{"formula": "Zr₂SrO₅", "sg": "No. 65", "case": "neutral Sr vacancy, under strontium-rich conditions", "xc": "ML-r2SCAN", "unrelaxed E_form [eV]": 10.6}
{"formula": "AlHfRh₂", "sg": "No. 225", "case": "neutral Hf vacancy, under hafnium-rich conditions", "xc": "ML-r2SCAN", "unrelaxed E_form [eV]": 2.78}
{"formula": "Co4Ge4Se3S3O2", "sg": "P21/c", "case": "neutral Ge vacancy, Ge-rich", "xc": "ML-r2SCAN+rVV10", "unrelaxed E_form [eV]": 2.02}
{"formula": "Ga₄C₂OS", "sg": "No. 82", "case": "neutral O vacancy, under oxygen-rich conditions", "xc": "ML-r2SCAN", "unrelaxed E_form [eV]": 4.77}